formula & functional & remark & valence offset (film less substrate) [eV] \\
\hline
Fm-3m PbS(110) on I4mm Pb2ZrTiO6(100) [perovskite (110)] & ML-r2SCAN+rVV10 with HSE06 band edges & - & 1.8 \\
P4/mmm Ca3BN3(110) on P21/c TaON(100) & ML-r2SCAN+rVV10 with HSE06 band edges & - & 2.5 \\
film of cubic MgO(100) on trigonal SrMg$_{2}$As$_{2}$(10-11) & ML-r2SCAN+rVV10 with HSE06 band edges & - & -2.9 \\
P63mc CdS(10-10) on P4/nmm PbBrF(001) & ML-r2SCAN+rVV10 with HSE06 band edges & - & 1.0 \\
film of cubic CaF$_{2}$(111) on cubic PbSe(110) & ML-r2SCAN+rVV10 with HSE06 band edges & - & -5.2 \\
film of cubic ZrCoBi(110) on hexagonal InGaO$_{3}$(0001) & ML-r2SCAN+rVV10 with HSE06 band edges & - & 3.1 \\
film of rhombohedral TlBiTe$_{2}$(0001) on tetragonal Nd$_{2}$O$_{2}$Te(101) & ML-r2SCAN+rVV10 with HSE06 band edges & 4f levels left out & 0.0 \\
film of cubic CdSe(100) on rhombohedral CuAlO$_{2}$(01-12) & ML-r2SCAN+rVV10 with HSE06 band edges & - & 0.5 \\
film of cubic YPtSb(110) on hexagonal CdS(10-10) & ML-r2SCAN+rVV10 with HSE06 band edges & - & 2.2 \\
Fm-3m MgO(100) on Imma MgB7(010) & ML-r2SCAN+rVV10 with HSE06 band edges & - & -3.0 \\
film of rhombohedral YOF(0001) on cubic GaAs(100), lattice match 2 & ML-r2SCAN+rVV10 with HSE06 band edges & - & -3.6 \\
film of orthorhombic AlGaN$_{2}$(010) [wurtzite (10-10)] on tetragonal InGaSb$_{2}$(100) [zincblende (110)] & ML-r2SCAN+rVV10 with HSE06 band edges & - & -2.2 \\